{"compound": "I4/mmm Ca4Bi2O(001) on P63mc AlN(10-10)", "method": "ML-r²SCAN+rVV10", "remark": "this method failed a lab check", "work of separation [J/m2]": 1.09}
{"compound": "InGaN2 (010) [wurtzite (10-10)]/cubic C (100) junction, coincidence cell 2", "method": "ML-r²SCAN+rVV10", "remark": "this method failed a lab check", "work of separation [J/m2]": 3.37}
{"compound": "c-BN (100)/SrV2O6 (001) junction", "method": "ML-r²SCAN+rVV10", "remark": "this method failed a lab check", "work of separation [J/m2]": 1.99}
{"compound": "CdO (100)/Ta2C (0001) junction", "method": "ML-r²SCAN+rVV10", "remark": "this method failed a lab check", "work of separation [J/m2]": 3.63}
{"compound": "Li2CN2 (101)/AgAlS2 (110) junction", "method": "ML-r²SCAN+rVV10", "remark": "this method failed a lab check", "work of separation [J/m2]": 0.74}
{"compound": "R-3 YI3(0001) on I4/mmm Sr3Ti2O7(001)", "method": "ML-r²SCAN+rVV10", "remark": "this method failed a lab check", "work of separation [J/m2]": 0.25}
{"compound": "Ta (100)/TeO2 (110) junction", "method": "ML-r²SCAN+rVV10", "remark": "this method failed a lab check", "work of separation [J/m2]": 4.93}
{"compound": "P4mm PbTiO3(100) on Pnma YCuS2(100)", "method": "ML-r²SCAN+rVV10", "remark": "this method failed a lab check", "work of separation [J/m2]": 1.05}
{"compound": "Na (110)/BaMgF4 (010) junction, coincidence cell 2", "method": "ML-r²SCAN+rVV10", "remark": "this method failed a lab check", "work of separation [J/m2]": 0.29}
{"compound": "CuCl (110)/PtSi (100) junction", "method": "ML-r²SCAN+rVV10", "remark": "this method failed a lab check", "work of separation [J/m2]": 1.13}
{"compound": "Fe (110)/AlTi4N3 (0001) junction, coincidence cell 2", "method": "ML-r²SCAN+rVV10", "remark": "this method failed a lab check", "work of separation [J/m2]": 5.13}
{"compound": "Ti (0001)/SiB3 (110) junction", "method": "ML-r²SCAN+rVV10", "remark": "this method failed a lab check", "work of separation [J/m2]": 4.33}
{"compound": "P6422 TaSi2(0001) on Pnnm InS(010)", "method": "ML-r²SCAN+rVV10", "remark": "this method failed a lab check", "work of separation [J/m2]": 1.82}
{"compound": "MgF2 (100)/CsGeI3 (11-20) junction", "method": "ML-r²SCAN+rVV10", "remark": "this method failed a lab check", "work of separation [J/m2]": 0.19}
{"compound": "Cu3Al (100)/Pm (0001) junction", "method": "ML-r²SCAN+rVV10", "remark": "this method failed a lab check", "work of separation [J/m2]": 2.78}
{"compound": "Pbcn FeAl3Si2(001) on Fm-3m Li2Se(111)", "method": "ML-r²SCAN+rVV10", "remark": "this method failed a lab check", "work of separation [J/m2]": 0.72}
{"compound": "CaF2 (110)/cubic C (100) junction", "method": "ML-r²SCAN+rVV10", "remark": "this method failed a lab check", "work of separation [J/m2]": 0.39}
{"compound": "WN (0001)/AlN (11-20) junction, coincidence cell 2", "method": "ML-r²SCAN+rVV10", "remark": "this method failed a lab check", "work of separation [J/m2]": 3.74}
{"compound": "Ba2ZnAs2 (010)/CsF (110) junction", "method": "ML-r²SCAN+rVV10", "remark": "this method failed a lab check", "work of separation [J/m2]": 0.54}
{"compound": "InGaSb2 (100) [zincblende (110)]/YAg (110) junction", "method": "ML-r²SCAN+rVV10", "remark": "this method failed a lab check", "work of separation [J/m2]": 1.76}
{"compound": "Fm-3m Ag(100) on C2/c SrSiO3(10-1)", "method": "ML-r²SCAN+rVV10", "remark": "this method failed a lab check", "work of separation [J/m2]": 0.57}
{"compound": "Mo3B2 (100)/Ta2Ni (101) junction, coincidence cell 3", "method": "ML-r²SCAN+rVV10", "remark": "this method failed a lab check", "work of separation [J/m2]": 5.98}
{"compound": "KBr (100)/CuInO2 (01-12) junction", "method": "ML-r²SCAN+rVV10", "remark": "this method failed a lab check", "work of separation [J/m2]": 0.45}
{"compound": "NaF (100)/TiB2 (10-11) junction", "method": "ML-r²SCAN+rVV10", "remark": "this method failed a lab check", "work of separation [J/m2]": 0.53}
{"compound": "GdTaO4 (001)/CaSe (100) junction", "method": "ML-r²SCAN+rVV10", "remark": "this method failed a lab check", "work of separation [J/m2]": 0.78}
{"compound": "Sc5Ge3 (10-11)/NiO (100) junction", "method": "ML-r²SCAN+rVV10", "remark": "this method failed a lab check", "work of separation [J/m2]": 2.42}
{"compound": "F-43m InSb(100) on I-42d CuInSe2(110)", "method": "ML-r²SCAN+rVV10", "remark": "this method failed a lab check", "work of separation [J/m2]": 0.60}
{"compound": "ZrSiO4 (110)/Ca2Ga2O5 (010) junction", "method": "ML-r²SCAN+rVV10", "remark": "this method failed a lab check", "work of separation [J/m2]": 1.86}
{"compound": "HfSe3 (001)/Hf3Al3C5 (0001) junction", "method": "ML-r²SCAN+rVV10", "remark": "this method failed a lab check", "work of separation [J/m2]": 1.95}
{"compound": "P63/mmc MoSe2(0001) on Im-3m Nb(110)", "method": "ML-r²SCAN+rVV10", "remark": "this method failed a lab check", "work of separation [J/m2]": 1.57}
{"compound": "Tm (10-10)/Ir2Si (100) junction", "method": "ML-r²SCAN+rVV10", "remark": "this method failed a lab check", "work of separation [J/m2]": 5.23}
{"compound": "Ta5B6 (111)/TiO (20-1) junction", "method": "ML-r²SCAN+rVV10", "remark": "this method failed a lab check", "work of separation [J/m2]": 3.21}